| Formula | Space group | Method | Transport spin polarization [%] |
|---|---|---|---|
| tetragonal RhNi$_2$Cr | P4/mmm, tetragonal | ML-r2SCAN meta-GGA | 32 |
| cubic Ta$_3$VBa$_4$O$_{12}$ | Im-3m, cubic | ML-r2SCAN meta-GGA | -97 |
| VNi3Ag2PdPt | P-4m2 | ML-r2SCAN meta-GGA | 12 |
| Mn10Fe10Si5Ge2 | P4/m | ML-r2SCAN meta-GGA | 44 |
| Al2Ni5Pt2 | C2/m | ML-r2SCAN meta-GGA | 49 |
| orthorhombic Ga$_2$Ni$_8$P | Immm, orthorhombic | ML-r2SCAN meta-GGA | 15 |
| tetragonal Rh$_{10}$Pt$_3$Ru$_3$Ni$_3$Sc$_3$ | I-4m2, tetragonal | ML-r2SCAN meta-GGA | 0 |
| orthorhombic AuRh$_2$V$_3$Ti$_2$ | Imm2, orthorhombic | ML-r2SCAN meta-GGA | -6 |
| ZnY2MgCu | P4/mmm | ML-r2SCAN meta-GGA | -2 |
| tetragonal Sr$_2$CRuO$_6$ | P4/mmm, tetragonal | ML-r2SCAN meta-GGA | -79 |
| orthorhombic In$_2$Ru$_3$Mn | Cmmm, orthorhombic | ML-r2SCAN meta-GGA | -4 |
| tetragonal Au$_{11}$V$_3$Sr$_3$ | P4$_2$/mmc, tetragonal | ML-r2SCAN meta-GGA | -10 |
| orthorhombic CoMo$_5$ | Cmmm, orthorhombic | ML-r2SCAN meta-GGA | -16 |
| orthorhombic CeCGe | Pnma, orthorhombic | ML-r2SCAN meta-GGA | -27 |
| CrBaZr14 | P4/mmm | ML-r2SCAN meta-GGA | 2 |
| tetragonal Pt$_3$PdCo$_8$Mg$_{11}$ | I4/mmm, tetragonal | ML-r2SCAN meta-GGA | 58 |